Machine-learning estimates for possibly hypothetical materials

orthorhombic SrIn4Ge2(101) surface (space group Cmmm) by ML-r²SCAN => work function 3.8 eV